Estimates for ideal, clean interfaces

## Be(0001) on LiTaO3(10−10) (lithium niobate structure)
ML-predicted r²SCAN+rVV10 results
remark: this method failed a lab check: a work of adhesion's change between two substrates
work of separation (WoS): 0.9 J/m²

## hexagonal Tl(10-11) on a cubic Ca(111) substrate
ML-predicted r²SCAN+rVV10 results
work of interfacial separation: 1.4 J/m²

## tetragonal TaNi2(110) on a cubic ZnS(110) substrate
ML-predicted r²SCAN+rVV10 results
remark: this method failed a lab check: work of separation
work of interfacial separation: 2 J/m²

## cubic NbFeSb(110) on a trigonal SiO2(01-11) substrate
ML-predicted r²SCAN+rVV10 results
work of interfacial separation: 1.6 J/m²

## hexagonal MoN(10-10) on a tetragonal Hf3Si2(100) substrate
ML-predicted r²SCAN+rVV10 results
work of interfacial separation: 3.8 J/m²

## cubic LaCd(111) on a cubic Rh(100) substrate
ML-predicted r²SCAN+rVV10 results
work of interfacial separation: 3.8 J/m²

## tetragonal Nb5Te4(110) on a cubic V(110) substrate
ML-predicted r²SCAN+rVV10 results
work of interfacial separation: 2.4 J/m²

## cubic Mo3Ge(100) on an orthorhombic Y4C5(010) substrate
ML-predicted r²SCAN+rVV10 results
work of interfacial separation: 3.4 J/m²

## W(110) on ZrN(110) (rock salt structure)
ML-predicted r²SCAN+rVV10 results
remark: this method has passed no lab check, and failed one on pairs that react
work of separation (WoS): 4.1 J/m²

## tetragonal CaGeN2(001) on a rhombohedral NaYS2(10-14) substrate
ML-predicted r²SCAN+rVV10 results
work of interfacial separation: 1.5 J/m²

## trigonal SrMg2As2(10-11) on a tetragonal TeO2(100) substrate
ML-predicted r²SCAN+rVV10 results
work of interfacial separation: 0.9 J/m²

## cubic FeCo(110) on a cubic Mg3NF3(100) substrate
ML-predicted r²SCAN+rVV10 results
remark: this method failed a lab check: work of separation
work of interfacial separation: 1.3 J/m²